Machine-learning estimates, not calculations

Task: estimate the ML-estimated HSE06 result for Ca on the Hf site next to a Sr atom occupying a Hf site in polar orthorhombic HfO2 (remark: shallow levels aren't counted).
Answer: (0/-2) level measured from the valence band maximum 1.28 eV